compound, functional, conduction offset (film less substrate) [eV]
MoSe₂(0001)/SrBi₂O₄(100) interface, ML-r²SCAN+rVV10 with HSE06 band edges, -1.9
BaMg₂As₂(0001)/BiInO₃(100) interface, ML-r²SCAN+rVV10 with HSE06 band edges, -0.5
"MgI₂(0001)/SrMg₂Bi₂(0001) interface, coincidence cell 2", ML-r²SCAN+rVV10 with HSE06 band edges, -0.1
Pnnm RuAs2(010) on Pnma CaTiO3(001), ML-r²SCAN+rVV10 with HSE06 band edges, -0.2
CdCN₂(011̄2)/trigonal GeO₂(101̄0) interface, ML-r²SCAN+rVV10 with HSE06 band edges, 0.5
ZnTe(110)/YCuO₂(112̄2) interface, ML-r²SCAN+rVV10 with HSE06 band edges, -0.9
Pnma GeS(100) on Pnnm In4Se3(010), ML-r²SCAN+rVV10 with HSE06 band edges, 0.7
Y₃TaO₇(100)/CdZnTe₂(112) [zincblende (110)] interface, ML-r²SCAN+rVV10 with HSE06 band edges, 1.4
HgF₂(100)/LuTaO₄(010) interface, ML-r²SCAN+rVV10 with HSE06 band edges, -3.9
"BaO(100)/PbBrF(001) interface, coincidence cell 2", ML-r²SCAN+rVV10 with HSE06 band edges, 2.7
ScPtSb(110)/MoSe₂(0001) interface, ML-r²SCAN+rVV10 with HSE06 band edges, 0.5
Pm-3m TlCl(100) on Fm-3m SrF2(110), ML-r²SCAN+rVV10 with HSE06 band edges, -3.2
"Ga₂AsP(100) [zincblende (110)]/LiI(111) interface, coincidence cell 2", ML-r²SCAN+rVV10 with HSE06 band edges, -2.2
Mg₃Sb₂(0001)/CaS(100) interface, ML-r²SCAN+rVV10 with HSE06 band edges, -0.4
Bi₂Te₃(0001)/Cs₂SnCl₆(100) interface, ML-r²SCAN+rVV10 with HSE06 band edges, -2.1
SnNb₂O₆(100)/Bi₄Si₃O₁₂(110) interface, ML-r²SCAN+rVV10 with HSE06 band edges, -0.7
cubic ZnS(110)/CuInSe₂(110) interface, ML-r²SCAN+rVV10 with HSE06 band edges, 1.5
NaCl(110)/CdAs₂O₆(101̄2) interface, ML-r²SCAN+rVV10 with HSE06 band edges, 3.1
"K₂Te(110)/NaInSe₂(101̄4) interface, coincidence cell 2", ML-r²SCAN+rVV10 with HSE06 band edges, 1.3
BiOF(001)/SrHCl(001) interface, ML-r²SCAN+rVV10 with HSE06 band edges, -2.0
"BaB₂O₄(112̄0)/CsS(011) interface, coincidence cell 3", ML-r²SCAN+rVV10 with HSE06 band edges, 1.5
hexagonal GaN(0001)A/IrAs₃(110) interface, ML-r²SCAN+rVV10 with HSE06 band edges, 0.2
"Pnma SrCaGe(001) on P63/mmc Na3P(10-10), fit 2", ML-r²SCAN+rVV10 with HSE06 band edges, 0.8
"GaP(110)/GaP(111)B interface, coincidence cell 2", ML-r²SCAN+rVV10 with HSE06 band edges, 0.0